Estimates from a network trained on simulations for known or invented materials:

Task: estimate the ML-r²SCAN with HSE06 band edges result for N substituting for O in triclinic W2CuBiO8 (space group #2) (remark: further charges may be stable).
Answer: transition level above valence band (+1/0) 0.21 eV

Task: estimate the ML-r²SCAN with HSE06 band edges result for W on Ta's site in AlTaO4 (space group C2/m) (remark: further charges may be stable).
Answer: transition level above valence band (+1/0) 3.96 eV

Q: What does ML-DD-RSH-CAM give for La substituting for Ca in orthorhombic CaSrSi (space group #62) (remark: further charges may be stable)?
A: The transition level above valence band (+1/0) is 0.81 eV.

Q: What does ML-r²SCAN+rVV10 with HSE06 band edges give for Al substituting for Mg in rhombohedral MgBi2Se4 (space group #166) (remark: further charges may be stable)?
A: The transition level above valence band (+1/0) is 1.19 eV.

Task: estimate the ML-r²SCAN with HSE06 band edges result for a N-site vacancy in rhombohedral TiMgN2 (space group #166) (remark: further charges may be stable).
Answer: transition level above valence band (+1/0) 1.37 eV

Q: What does ML-DD-RSH-CAM give for an O-site vacancy in trigonal CoSrAsO6 (space group #149) (remark: further charges may be stable)?
A: The transition level above valence band (+1/0) is 2.46 eV.

Q: What does ML-r²SCAN with HSE06 band edges give for Si substituting for Ga in orthorhombic Al4GaP5 (space group #44) (remark: further charges may be stable)?
A: The transition level above valence band (+1/0) is 2.24 eV.

Task: estimate the ML-r²SCAN with HSE06 band edges result for Pt substituting for Sb in rhombohedral LiSbF6 (space group #148) (remark: further charges may be stable).
Answer: transition level above valence band (+1/0) 1.97 eV

Q: What does ML-HSE06 give for an As self-interstitial in orthorhombic CdHgSi2As4 (space group #17) (remark: further charges may be stable)?
A: The transition level above valence band (+1/0) is 0.76 eV.

Task: estimate the ML-HSE06 result for Cr on Mg's site in MgWO4 (space group P2/c) (remark: further charges may be stable).
Answer: transition level above valence band (+1/0) 4.07 eV

Q: What does ML-HSE06 give for Mg substituting for Li in rhombohedral TaLi7O6 (space group #146) (remark: further charges may be stable)?
A: The transition level above valence band (+1/0) is 5.06 eV.

Task: estimate the ML-r²SCAN+rVV10 with HSE06 band edges result for In substituting for Cd in tetragonal Cd3Mg2Se5 (space group #119) (remark: further charges may be stable).
Answer: transition level above valence band (+1/0) 2.22 eV

Q: What does ML-r²SCAN with HSE06 band edges give for N substituting for Si in tetragonal Mg2Ca2GeSi (space group #99) (remark: further charges may be stable)?
A: The transition level above valence band (+1/0) is 0.36 eV.

Task: estimate the ML-HSE06 result for Sr substituting for Ag in tetragonal In2AgPSe2 (space group #119) (remark: further charges may be stable).
Answer: transition level above valence band (+1/0) 0.85 eV

Task: estimate the ML-r²SCAN with HSE06 band edges result for Cl on S's site in Sc2S3 (space group P-1) (remark: further charges may be stable).
Answer: transition level above valence band (+1/0) 2.18 eV

Q: What does ML-HSE06 give for S substituting for O in orthorhombic Na2RbBO3 (space group #59) (remark: further charges may be stable)?
A: The transition level above valence band (+1/0) is 0.54 eV.